ML-r2SCAN meta-GGA gives As2 Ca2 O1 Sr2 (space group I4/mmm) a static dielectric constant ε0 of 19. ML-r2SCAN meta-GGA gives the Ir(O) alloy at 900 K a free energy of grain boundary segregation of -1.3 eV. ML-r²SCAN+rVV10 with HSE06 band edges gives AlGaN2(100) [wurtzite (11-20)] deposited on Ca2Si(001) a VBO (film − the substrate) of -2.6 eV. ML-r²SCAN+U gives O5 Y2 Zn2 (space group C2/m) a formation enthalpy of -2.8 eV per atom. ML-HSE06 + SOC predicts that the Hg0.1875Mg0.8125Se/Al0.4375Ga0.5625Sb heterojunction, strained to GaSb (001) (remark: this method failed a lab check) has a CBO (second layer − the first layer) of 0.6 eV. ML-r2SCAN meta-GGA gives Au3 Mn2 Zn1 (space group P2/m) a formation enthalpy of -0.3 eV per atom. ML-r2SCAN meta-GGA gives the (111) surface of Hf2Rh6C (space group Fm-3m) a work function of 5.0 eV. ML-r2SCAN meta-GGA predicts that AuNi on amorphous HfO2 with 2 O/nm² between them (remark: a learned potential made the glass) has an unrelaxed Wad of 1.9 J/m^2. ML-r²SCAN+D3 predicts that melt-quenched amorphous Se0.55Ge0.32As0.13 (remark: a learned potential made the glass) has an energy of formation (E_form) of -0.1 eV per atom. ML-HSE06 hybrid DFT predicts that Ce2 N1 P1 Se2 Y2 (space group R-3m) has a predicted band gap of 0.0 eV. ML-DFT (PBEsol) predicts that TaNb4C4 (space group Cm) has an electron-phonon resistivity at 300 K of 30 μΩ cm. ML-r²SCAN+rVV10 predicts that amorphous In9Se66Te25 (remark: a learned potential made the glass) has a volumetric mass density of 5.0 g/cm3. ML-r2SCAN meta-GGA gives Ag4 C8 Ge3 Se9 Y30 (space group C2) a predicted band gap of 0.0 eV. ML-r2SCAN meta-GGA predicts that the (110) surface of Pd5P (space group P21/c) has a surface energy per unit area of 1.4 J/m^2. ML-r2SCAN meta-GGA predicts that melt-quenched amorphous Ge0.35Zr0.3In0.19Si0.16O1.91 (remark: a learned potential made the glass) has a static dielectric constant of 12. ML-r2SCAN meta-GGA gives Ga4 Pb4 Pt6 Zn1 (0 0 1) (space group P4/nmm) a surface energy per unit area of 0.3 J/m^2. ML-r²SCAN+rVV10 with HSE06 band edges gives GaAs(110) deposited on BaS(100) a VBO (film − the substrate) of 1.2 eV. ML-r2SCAN meta-GGA predicts that Al2 Mg4 Mn2 Mo1 V15 (10-10) (space group P31m) has a work function of 3.9 eV. ML-r2SCAN meta-GGA predicts that Au1 I1 (space group P42/ncm) has an optical dielectric constant calculated with r2SCAN of 6.3. ML-r2SCAN meta-GGA predicts that a dilute Au solute in Fe (space group Im-3m) has a heat of solution with respect to the pure elemental solute of 1.2 eV. ML-r2SCAN meta-GGA predicts that NaGaSi2O6 (space group C2/c) has an electronic dielectric constant of 2.9. ML-r2SCAN meta-GGA predicts that Nb15 O64 Ra24 Sb1 (space group R3m) has a predicted band gap of 4.0 eV. ML-r²SCAN+rVV10 gives a CuS(0001)/Ba3As2O8(0001) stack (remark: this method failed a lab check) a work of separation (WoS) of 0.6 J/m^2. ML-r2SCAN meta-GGA gives SrAlBO4 (space group Cm) an electronic dielectric constant of 2.8.